compound	theory	remark	estimated band gap energy by the Tauc method [eV]
a-Si$_{0.69}$Na$_{0.31}$O$_{1.54}$	ML-r2SCAN with HSE06's shift	a learned potential made the glass; this method failed a lab check	6.01